Surrogate-model predictions

## hexagonal Ti2GaC(0001) on orthorhombic Mo2C(010)
ML-estimated r2SCAN+rVV10 results
work of separation: 4.83 J/m2

## rhombohedral CuAlO2(11-20) on rhombohedral RbLuO2(0001)
ML-estimated r2SCAN+rVV10 results
work of separation: 0.35 J/m2

## fcc Pd(100) on A15 Nb3Te(100)
ML-estimated r2SCAN+rVV10 results
work of separation: 4.36 J/m2

## Ca(001)/SrF2(110)
ML-estimated r2SCAN+rVV10 results
remark: this method failed a lab check: a work of adhesion's change between two substrates
work of separation: 0.51 J/m2